Estimated by a model fitted to DFT

tetragonal Cu$_{2}$ZnSnSe$_{4}$(100) covered by tetragonal InBi(001)
functional: surrogate r²SCAN+rVV10
remark: this method failed a lab check: work of separation
interface separation energy: 0.78 J/m2

tetragonal Hf$_{3}$Ge$_{2}$(100) covered by trigonal TiSe$_{2}$(0001)
functional: surrogate r²SCAN+rVV10
interface separation energy: 1.84 J/m2

orthorhombic WTe$_{2}$(001) covered by cubic Ir(100)
functional: surrogate r²SCAN+rVV10
interface separation energy: 1.72 J/m2

cubic SrHg(100) covered by tetragonal TiAl$_{3}$(001)
functional: surrogate r²SCAN+rVV10
interface separation energy: 2.34 J/m2

cubic Mo$_{3}$Si(100) covered by rhombohedral PtTe(0001)
functional: surrogate r²SCAN+rVV10
interface separation energy: 2.27 J/m2

cubic HfIr$_{3}$(111) covered by hexagonal Ti$_{3}$AlC$_{2}$(0001)
functional: surrogate r²SCAN+rVV10
interface separation energy: 5.22 J/m2

W(111) [Im$\bar{3}$m] covered by rhombohedral Pt$_{2}$Te$_{3}$(0001)
functional: surrogate r²SCAN+rVV10
interface separation energy: 2.05 J/m2

orthorhombic Al$_{2}$TiO$_{5}$(010) covered by orthorhombic Fe$_{3}$Al$_{2}$Si$_{4}$(010)
functional: surrogate r²SCAN+rVV10
remark: this method failed a lab check: work of separation
interface separation energy: 1.94 J/m2

rhombohedral NaInS$_{2}$(10$\bar{1}$4) covered by tetragonal SnO$_{2}$(100)
functional: surrogate r²SCAN+rVV10
interface separation energy: 0.45 J/m2

tetragonal BaNb$_{4}$O$_{6}$(001) covered by cubic ThN(100)
functional: surrogate r²SCAN+rVV10
interface separation energy: 2.18 J/m2

cubic Cu$_{3}$Au(100) covered by hexagonal Ti(10$\bar{1}$1)
functional: surrogate r²SCAN+rVV10
interface separation energy: 4.17 J/m2

cubic ScPtSb(110) covered by cubic Ni(100)
functional: surrogate r²SCAN+rVV10
remark: this method failed a lab check: work of separation
interface separation energy: 3.03 J/m2

W(110) [Pm$\bar{3}$n] covered by hexagonal Ti(0001)
functional: surrogate r²SCAN+rVV10
interface separation energy: 5.48 J/m2

tetragonal Sr$_{2}$ZnN$_{2}$(001) covered by hexagonal LiO(11$\bar{2}$0)
functional: surrogate r²SCAN+rVV10
interface separation energy: 1.5 J/m2

tetragonal Sr$_{2}$ZnN$_{2}$(001) covered by orthorhombic FeAl$_{3}$Si$_{2}$(001)
functional: surrogate r²SCAN+rVV10
remark: this method failed a lab check: work of separation
interface separation energy: 1.69 J/m2

tetragonal V$_{3}$S(100) covered by hexagonal Cr$_{2}$AlC(0001)
functional: surrogate r²SCAN+rVV10
interface separation energy: 4.29 J/m2

rhombohedral MgAl$_{2}$Se$_{4}$(0001) covered by orthorhombic ScGe(111)
functional: surrogate r²SCAN+rVV10
remark: this method failed a lab check: work of separation
interface separation energy: 0.35 J/m2

Fd-3m ZrMo2(110) on Fm-3m Al(111)
functional: surrogate r²SCAN+rVV10
interface separation energy: 4.04 J/m2

cubic Pb(110) covered by TaN(10$\bar{1}$0) [P$\bar{6}$m2]
functional: surrogate r²SCAN+rVV10
interface separation energy: 0.95 J/m2

I-42d CdSnP2(110) on Pm-3m KMgH3(110)
functional: surrogate r²SCAN+rVV10
interface separation energy: 1.02 J/m2

tetragonal PdHg(110) covered by trigonal Ta$_{2}$C(01$\bar{1}$1)
functional: surrogate r²SCAN+rVV10
interface separation energy: 2.52 J/m2

Tl(0001)–N-terminated Ta$_{2}$N(0001) (ε-Fe2N type) interface
functional: surrogate r²SCAN+rVV10
remark: this method has passed no lab check, and failed one on pairs that react
work of interfacial separation per unit area: 0.95 J/m2

cubic NdCd(111) covered by rhombohedral Bi(01$\bar{1}$2)
functional: surrogate r²SCAN+rVV10
interface separation energy: 1.7 J/m2

I4/mcm CuAl2(101) on Fm-3m RbBr(100)
functional: surrogate r²SCAN+rVV10
remark: this method failed a lab check: work of separation
interface separation energy: 0.26 J/m2

rhombohedral RbLaSe$_{2}$(0001) covered by hexagonal Ti$_{3}$AlC$_{2}$(0001)
functional: surrogate r²SCAN+rVV10
remark: this method failed a lab check: work of separation
interface separation energy: 0.33 J/m2

orthorhombic Ag$_{3}$Sn(001) covered by orthorhombic WTe$_{2}$(001)
functional: surrogate r²SCAN+rVV10
interface separation energy: 0.61 J/m2

tetragonal Zr$_{3}$GeO$_{8}$(001) covered by cubic Ni$_{3}$Si(110)
functional: surrogate r²SCAN+rVV10
remark: this method failed a lab check: work of separation
interface separation energy: 2.04 J/m2

Ca(001) on LiYF4(112) (scheelite structure)
functional: surrogate r²SCAN+rVV10
remark: this method failed a lab check: a work of adhesion's change between two substrates
work of interfacial separation per unit area: 0.64 J/m2

cubic Ta(110) covered by tetragonal NbTe$_{4}$(110)
functional: surrogate r²SCAN+rVV10
interface separation energy: 2.57 J/m2

trigonal V$_{6}$C$_{5}$(0001) covered by trigonal Sb$_{2}$Te(0001)
functional: surrogate r²SCAN+rVV10
interface separation energy: 1.37 J/m2

cubic PdCu$_{3}$(100) covered by rhombohedral Y$_{2}$C(0001)
functional: surrogate r²SCAN+rVV10
interface separation energy: 3.31 J/m2

cubic PrHg(111) covered by trigonal TiSe$_{2}$(0001)
functional: surrogate r²SCAN+rVV10
interface separation energy: 1.59 J/m2